ML estimates for possibly hypothetical materials

When B2CuTiO6 (P21/c) is calculated with ML-r2SCAN+rVV10, the shear modulus of elasticity is 78 GPa.
We ran ML-DFT-r2SCAN on Lu8Ni2AsPS4 (No. 12) and found that its shear modulus of elasticity is 57 GPa.
When Mg3AgIn (No. 221) is calculated with ML-DFT-r2SCAN, the shear modulus of elasticity is 22.4 GPa.
When LiAc4CuO8 (No. 156) is calculated with ML-DFT-r2SCAN, the shear modulus of elasticity is 52 GPa.